Machine-learning estimates, not calculations

| compound | symmetry | system | method | remark | result |
|---|---|---|---|---|---|
| rhombohedral LaAlO3 | R-3c | Ti on Al's site next to Y on Al's site | estimated hybrid DFT (HSE06) | shallow levels aren't counted | (0/+1) thermodynamic transition level above the valence band edge 4.06 eV |
| anatase titanium dioxide | No. 141 | pair made of Sr substituting for Ti and Ta substituting for Ti (SrTi–TaTi) | estimated hybrid DFT (HSE06) | - | Eb ((Sr_Ti–Ta_Ti)[-1] formed from Sr_Ti[-2] + Ta_Ti[+1], > 0 is attractive) 0.12 eV |
| monoclinic gallium oxide | - | pair made of W substituting for Ga and Y substituting for Ga (WGa–YGa) | ML-estimated hybrid DFT (HSE06) | - | Eb (neutral defects, > 0 is attractive) 0.07 eV |
| monoclinic zirconia | - | pair made of Ag substituting for Zr and In substituting for Zr (AgZr–InZr) | estimated hybrid DFT (HSE06) | shallow levels aren't counted | (0/+1) thermodynamic transition level above the valence band edge 0.41 eV |
| InGaZnO4 (IGZO) | No. 10 | pair made of an In-site vacancy and the O self-interstitial (V_In–O_i), ordered mixed crystal | ML-predicted hybrid DFT (HSE06) | - | Eb ((V_In–O_i)[+2] formed from V_In[0] + O_i[+1] + h⁺, > 0 is attractive) 2.72 eV |
| CuAu-I ordered InGaAs2 | P-4m2 | Cu on In's site next to interstitial Ni, an ordered alloy | estimated hybrid DFT (HSE06) | - | Eb ((Cu_In–Ni_i)[0] formed from Cu_In[-1] + Ni_i[+1], > 0 is attractive) 1.36 eV |
| zircon-type ZrSiO4 | - | migration of the Br interstitial, singly negative | surrogate DFT (r2SCAN) | - | migration barrier 0.15 eV |
| Ge (germanium) | - | pair made of a substitutional As atom and interstitial Be (As_Ge–Be_i) | ML-predicted hybrid DFT (HSE06) | - | Eb (neutral defects, > 0 is attractive) 0.42 eV |
| 4H-SiC | P63mc | As on Si's site next to vanadium (V, which isn't a vacancy) on C's site | ML-hybrid DFT (HSE06) | shallow levels aren't counted | (+1/+2) thermodynamic transition level above the valence band edge 1.25 eV |
| C | Fd-3m | Sc on C's site next to interstitial C | ML-estimated hybrid DFT (HSE06) | - | Eb ((Sc_C–C_i)[0] formed from Sc_C[0] + C_i[0], > 0 is attractive) 3.81 eV |
| α-alumina | - | pair made of Al on the O site and Ge substituting for Al (AlO–GeAl) | ML-hybrid DFT (HSE06) | - | Eb ((Al_O–Ge_Al)[-3] formed from Al_O[-1] + Ge_Al[-2], > 0 is attractive) 2.01 eV |
| Si (silicon) | - | pair made of a substitutional Se atom and interstitial Li (Se_Si–Li_i) | ML-estimated hybrid DFT (HSE06) | - | Eb (Fermi energy at the valence band edge, > 0 is attractive) -0.77 eV |
| ceria (CeO2) | - | pair made of Ta substituting for Ce and interstitial Co (Ta_Ce–Co_i) | ML-predicted hybrid DFT (HSE06) | - | Eb ((Ta_Ce–Co_i)[+2] formed from Ta_Ce[+1] + Co_i[+1], > 0 is attractive) 0.56 eV |
| ordered Hf0.5Zr0.5O2 | No. 7 | pair made of Be substituting for Zr and Ga substituting for Hf (BeZr–GaHf), ordered mixed crystal | ML-hybrid DFT (HSE06) | - | Eb ((Be_Zr–Ga_Hf)[-5] formed from Be_Zr[-2] + Ga_Hf[-3], > 0 is attractive) -0.3 eV |
| rutile tin dioxide | - | migration of the Te interstitial, net charge +4 | ML-predicted DFT (r2SCAN) | - | migration barrier 1.69 eV |
| zinc-blende Si0.5Ge0.5 | No. 216 | pair made of P substituting for Ge and Pt substituting for Ge (PGe–PtGe), ordered mixed crystal | estimated hybrid DFT (HSE06) | - | Eb ((P_Ge–Pt_Ge)[+1] formed from P_Ge[+1] + Pt_Ge[0], > 0 is attractive) 0.18 eV |
| MgO | Fm-3m | Y on Mg's site next to interstitial O | ML-predicted hybrid DFT (HSE06) | - | Eb ((Y_Mg–O_i)[-1] formed from Y_Mg[+1] + O_i[-2], > 0 is attractive) 1.55 eV |
| HfSiO4 | I41/amd | Mn on Hf's site next to Sc on Hf's site | ML-hybrid DFT (HSE06) | - | Eb ((Mn_Hf–Sc_Hf)[+1] formed from Mn_Hf[+1] + Sc_Hf[0], > 0 is attractive) 0.43 eV |
| sinoite (disilicon dinitride oxide) | - | pair made of Mg substituting for Si and Ni substituting for Si (MgSi–NiSi) | estimated hybrid DFT (HSE06) | shallow levels aren't counted | (0/+1) thermodynamic transition level above the valence band edge 0.29 eV |
| HfO2 | Pca21 | Fe on Hf's site next to N on O's site | ML-hybrid DFT (HSE06) | shallow levels aren't counted | (+4/+5) thermodynamic transition level above the valence band edge 0.78 eV |
| zinc-blende InP | F-43m | Si on In's site next to interstitial Cl | estimated hybrid DFT (HSE06) | shallow levels aren't counted | (0/+2) thermodynamic transition level below the conduction band edge 0.81 eV |
| cubic indium oxide | - | pair made of B substituting for In and Mo substituting for In (BIn–MoIn) | surrogate hybrid DFT (HSE06) | shallow levels aren't counted | (+2/+3) thermodynamic transition level above the valence band edge 1.78 eV |
| GaSb (gallium antimonide) | - | pair made of Ta substituting for Ga and Ta substituting for Ga (TaGa–TaGa) | ML-estimated hybrid DFT (HSE06) | - | Eb ((Ta_Ga–Ta_Ga)[0] formed from Ta_Ga[0] + Ta_Ga[0], > 0 is attractive) 0.12 eV |
| alpha-quartz germanium dioxide | - | pair made of Cd substituting for Ge and S substituting for O (CdGe–SO) | surrogate hybrid DFT (HSE06) | - | Eb (Fermi level at the host's own trapped hole's level, > 0 is attractive) 4.59 eV |